{"compound": "Y4Zr3 intermetallic", "space_group": "P6/mmm", "method": "ML-r²SCAN", "E_form [eV atom⁻¹]": 0.08}
{"compound": "CdV2O6 (cadmium metavanadate)", "space_group": "C2/m", "system": "interstitial O", "method": "ML-r2SCAN with HSE06 band edges", "remark": "further charges may be stable", "(+/0) CTL above the VBM [eV]": 1.36}
{"compound": "Al2O3 with a Be3Ta overlayer", "method": "ML-r²SCAN", "remark": "a learned potential made the glass; this method failed a lab check", "effective work function [eV]": 3.80}
{"compound": "Nd(HCO2)3", "space_group": "R3m", "system": "(21-31) surface", "method": "ML-r²SCAN", "surface energy per unit area [J/m2]": 0.52}
{"compound": "amorphous niobium aluminum oxide (Nb0.62Al0.38O2.12)", "method": "ML-r²SCAN", "remark": "a learned potential made the glass", "low-frequency dielectric constant": 15.7}
{"compound": "vanadium osmium boride VOsB4", "space_group": "Pmma", "system": "(001) surface", "method": "ML-r²SCAN", "workfunction [eV]": 4.79}
{"compound": "lanthanum zinc oxide La2ZnO4", "space_group": "P42/ncm", "method": "ML-r2SCAN+U", "average electron effective mass [m_e]": 0.60}
{"compound": "potassium scandium fluoride K5Sc3F14", "space_group": "P4/mnc", "method": "ML-r²SCAN", "shear modulus [GPa]": 20.5}
{"compound": "Y4Si3SnO14", "space_group": "P21", "method": "ML-r²SCAN", "r2SCAN-calculated ε_inf": 3.38}
{"compound": "AgTeO", "space_group": "Pnma", "system": "N on O's site, in the growth that favours it most", "method": "ML-r2SCAN with HSE06 band edges", "remark": "further charges may be stable", "formation energy for EF in the middle of the band gap [eV]": 2.97}
{"compound": "Ag2CdGeSe4", "space_group": "I-42m", "system": "N at the Ge position", "method": "ML-r2SCAN+rVV10 with HSE06 band edges", "remark": "further charges may be stable", "(+/0) CTL above the VBM [eV]": 0.51}
{"compound": "Sc4Zn3Ag3 intermetallic", "space_group": "Cmme", "method": "ML-r²SCAN", "predicted Eg [eV]": 0.00}